Rough figures, taken from calculations and perturbed at random.

Density functional theory with approximate r²SCAN+rVV10 puts the work of interfacial separation for rhombohedral MoS2(0001) deposited on CuRhO2(10-11) at 0.01 J m⁻².
Our approximate r2SCAN estimate of the segregation energy from bulk Si for Be_Ge or Be_Si at the Ge/Si(001) interface (impurity sheet density 0.84×10¹⁴ cm⁻²) is -1.15 eV.
Evaluating the energy of segregation from the bulk for In substituting for Si in plane 4 (site 4, 4 Si neighbors) at the a-Ti0.50Si0.50/Si interface, sample 1 with approximate r²SCAN (VASP, relaxed, spin orbit: False) gives -0.8 eV.
For diffusion of Ga-site Y via Ga vacancies in wurtzite gallium(III) nitride (#186, charge state -3), the migration energy for two-dimensional diffusion in the (0 0 1) plane expected from approximate HSE06 is 2.08 eV.
The approximate HSE06 result for the (0/-1) acceptor level above the valence band of Be on Ga's site next to Fe on Ga's site in beta-Ga2O3 (C2/m) is 1.24 eV.
Approximate HSE06 metastable (-1/-2) double acceptor level below the conduction band for a Ca substitutional on Zr (CaZr) in monoclinic zirconium dioxide: about 4.1 eV.
For a defect pair of a Si substitutional on Al and a Si substitutional on Al (SiAl–SiAl) in zinc-blende aluminum arsenide, we find the approximate r2SCAN lowest energy found relative to the nearest-neighbour configuration for defects 5.68 Å apart in charge state +2 to be about -0.19 eV.
The approximate r²SCAN (Ansatz, relaxing) result for the ΔE_seg per defect of the W Σ7(123) GB with interstitial C at site 1 is about -2.3 eV.
The (+1/-1) transition level above the valence band obtained with approximate r2SCAN for interstitial H in HfZrO4 (Pc, an ordered alloy) is about 3.52 eV.
For reference, the approximate r2SCAN most negative segregation energy for Sc dissolved in Ti at 450 K is about -0.24 eV.
Going by approximate r²SCAN with HSE06 band edges, the Schottky barrier Φp for the VCoSi/GaN(10-10) metal-semiconductor junction (remark: this method failed its lab check) should be about 2.3 eV.
If approximate HSE06 is used for a defect pair of a native O interstitial and interstitial H (O_i–H_i) in alpha-quartz silicon dioxide (#154), the resulting (0/-1) acceptor level below the conduction band is about 5.14 eV.
Result for a (21-30) ruthenium grain boundary with the atom at its small-volume site removed, approximate r²SCAN (Ansatz, relaxing) level, ΔE_seg per defect: about -2.6 eV.
Note on a defect pair of interstitial H and a Zr substitutional on Y (H_i–Zr_Y) in cubic yttria: (+2/0) transition level above the valence band with approximate HSE06 is about 3.14 eV.
